Machine-learning estimates for possibly hypothetical materials.

ML-r2SCAN meta-GGA gives amorphous SiO2/HfO2 with a mixed-oxide dipole layer (50% Ba, 50% Be) (remark: a learned potential made the glass; this method failed a lab check; the HfO2 is largely crystalline) a threshold voltage shift of -0.83 V.
ML-r2SCAN meta-GGA gives amorphous SiO2/HfO2 with a mixed-oxide dipole layer (75% P, 25% Nb) (remark: a learned potential made the glass; this method failed a lab check; the HfO2 is largely crystalline) a threshold voltage shift of -0.47 V.
ML-r2SCAN meta-GGA predicts that amorphous SiO2/HfO2 with a mixed-oxide dipole layer (75% V, 25% Lu) (remark: a learned potential made the glass; this method failed a lab check; the HfO2 is largely crystalline) has a threshold voltage shift of -0.15 V.
ML-r2SCAN meta-GGA gives amorphous SiO2/HfO2 with a mixed-oxide dipole layer (75% La, 25% Ce) (remark: a learned potential made the glass; this method failed a lab check; the HfO2 is largely crystalline) a threshold voltage shift of -0.58 V.
ML-r2SCAN meta-GGA gives amorphous SiO2/HfO2 with an oxide layer of Th (remark: a learned potential made the glass; this method failed a lab check; the HfO2 is largely crystalline) a threshold voltage shift of -0.41 V.
ML-r2SCAN meta-GGA gives amorphous SiO2/HfO2 with a mixed-oxide dipole layer (75% Zr, 25% Tc) (remark: a learned potential made the glass; this method failed a lab check; the HfO2 is largely crystalline) a threshold voltage shift of -0.21 V.
ML-r2SCAN meta-GGA predicts that amorphous SiO2/HfO2 with a mixed-oxide dipole layer (50% Lu, 50% V) (remark: a learned potential made the glass; this method failed a lab check; the HfO2 is largely crystalline) has a threshold voltage shift of -0.12 V.
ML-r2SCAN meta-GGA gives amorphous SiO2/HfO2 with a mixed-oxide dipole layer (50% B, 50% Ge) (remark: a learned potential made the glass; this method failed a lab check; the HfO2 is largely crystalline) a threshold voltage shift of -0.15 V.
ML-r2SCAN meta-GGA gives amorphous SiO2/HfO2 with a mixed-oxide dipole layer (50% Cs, 50% Gd) (remark: a learned potential made the glass; this method failed a lab check; the HfO2 is largely crystalline) a threshold voltage shift of -1.19 V.
ML-r2SCAN meta-GGA gives amorphous SiO2/HfO2 with a mixed-oxide dipole layer (75% Pb, 25% Nb) (remark: a learned potential made the glass; this method failed a lab check; the HfO2 is largely crystalline) a threshold voltage shift of -0.73 V.
ML-r2SCAN meta-GGA gives amorphous SiO2/HfO2 with an oxide layer of 50% Li and 50% Te (remark: a learned potential made the glass; this method failed a lab check; the HfO2 is largely crystalline) a threshold voltage shift of -0.94 V.
ML-r2SCAN meta-GGA predicts that amorphous SiO2/HfO2 with an oxide layer of 75% Ti and 25% P (remark: a learned potential made the glass; this method failed a lab check; the HfO2 is largely crystalline) has a threshold voltage shift of -0.21 V.
ML-r2SCAN meta-GGA gives amorphous SiO2/HfO2 with a mixed-oxide dipole layer (50% Li, 50% Zr) (remark: a learned potential made the glass; this method failed a lab check; the HfO2 is largely crystalline) a threshold voltage shift of -0.56 V.
ML-r2SCAN meta-GGA gives amorphous SiO2/HfO2 with a mixed-oxide dipole layer (50% Eu, 50% Tm) (remark: a learned potential made the glass; this method failed a lab check; the HfO2 is largely crystalline) a threshold voltage shift of -0.35 V.
ML-r2SCAN meta-GGA gives amorphous SiO2/HfO2 with an oxide layer of 50% C and 50% Ti (remark: a learned potential made the glass; this method failed a lab check; the HfO2 is largely crystalline) a threshold voltage shift of -0.27 V.
ML-r2SCAN meta-GGA predicts that amorphous SiO2/HfO2 with a mixed-oxide dipole layer (75% Be, 25% Sn) (remark: a learned potential made the glass; this method failed a lab check; the HfO2 is largely crystalline) has a threshold voltage shift of 0.06 V.
ML-r2SCAN meta-GGA predicts that amorphous SiO2/HfO2 with a mixed-oxide dipole layer (75% Li, 25% Mg) (remark: a learned potential made the glass; this method failed a lab check; the HfO2 is largely crystalline) has a threshold voltage shift of -0.75 V.
ML-r2SCAN meta-GGA gives amorphous SiO2/HfO2 with an oxide layer of 50% Ga and 50% Ca (remark: a learned potential made the glass; this method failed a lab check; the HfO2 is largely crystalline) a threshold voltage shift of -0.45 V.
ML-r2SCAN meta-GGA gives amorphous SiO2/HfO2 with a mixed-oxide dipole layer (75% Ag, 25% Mg) (remark: a learned potential made the glass; this method failed a lab check; the HfO2 is largely crystalline) a threshold voltage shift of -0.86 V.
ML-r2SCAN meta-GGA gives the a-SiO2/a-HfO2 interface with GaO_x interlayer (Ga dose 10.9×10¹⁴ cm⁻²) (remark: a learned potential made the glass; this method failed a lab check; the HfO2 is largely crystalline) a threshold voltage shift of 0.13 V.
ML-r2SCAN meta-GGA predicts that amorphous SiO2/HfO2 with a mixed-oxide dipole layer (75% Pm, 25% Bi) (remark: a learned potential made the glass; this method failed a lab check; the HfO2 is largely crystalline) has a threshold voltage shift of -0.64 V.
ML-r2SCAN meta-GGA predicts that amorphous SiO2/HfO2 with a mixed-oxide dipole layer (75% Sc, 25% La) (remark: a learned potential made the glass; this method failed a lab check; the HfO2 is largely crystalline) has a threshold voltage shift of -0.28 V.
ML-r2SCAN meta-GGA gives amorphous SiO2/HfO2 with an oxide layer of Bi, at 10.9×10¹⁴ cations/cm² (remark: a learned potential made the glass; this method failed a lab check; the HfO2 is largely crystalline) a threshold voltage shift of -0.72 V.
ML-r2SCAN meta-GGA predicts that amorphous SiO2/HfO2 with an oxide layer of 75% La and 25% Mo (remark: a learned potential made the glass; this method failed a lab check; the HfO2 is largely crystalline) has a threshold voltage shift of -0.52 V.
ML-r2SCAN meta-GGA gives amorphous SiO2/HfO2 with a mixed-oxide dipole layer (75% W, 25% Nb) (remark: a learned potential made the glass; this method failed a lab check; the HfO2 is largely crystalline) a threshold voltage shift of -0.20 V.
ML-r2SCAN meta-GGA predicts that amorphous SiO2/HfO2 with a mixed-oxide dipole layer (75% Sc, 25% Ta) (remark: a learned potential made the glass; this method failed a lab check; the HfO2 is largely crystalline) has a threshold voltage shift of -0.10 V.
ML-r2SCAN meta-GGA predicts that amorphous SiO2/HfO2 with a mixed-oxide dipole layer (75% Na, 25% Al) (remark: a learned potential made the glass; this method failed a lab check; the HfO2 is largely crystalline) has a threshold voltage shift of -1.21 V.
ML-r2SCAN meta-GGA predicts that amorphous SiO2/HfO2 with a mixed-oxide dipole layer (50% W, 50% La) (remark: a learned potential made the glass; this method failed a lab check; the HfO2 is largely crystalline) has a threshold voltage shift of -0.41 V.
ML-r2SCAN meta-GGA predicts that amorphous SiO2/HfO2 with an oxide layer of 50% La and 50% Sc, at 10.9×10¹⁴ cations/cm² (remark: a learned potential made the glass; this method failed a lab check; the HfO2 is largely crystalline) has a threshold voltage shift of -0.42 V.
ML-r2SCAN meta-GGA predicts that amorphous SiO2/HfO2 with a mixed-oxide dipole layer (50% Be, 50% Sr) (remark: a learned potential made the glass; this method failed a lab check; the HfO2 is largely crystalline) has a threshold voltage shift of -0.66 V.
ML-r2SCAN meta-GGA predicts that amorphous SiO2/HfO2 with a mixed-oxide dipole layer (75% Eu, 25% C) (remark: a learned potential made the glass; this method failed a lab check; the HfO2 is largely crystalline) has a threshold voltage shift of -0.43 V.
ML-r2SCAN meta-GGA gives amorphous SiO2/HfO2 with a mixed-oxide dipole layer (75% Gd, 25% Zr) (remark: a learned potential made the glass; this method failed a lab check; the HfO2 is largely crystalline) a threshold voltage shift of -0.35 V.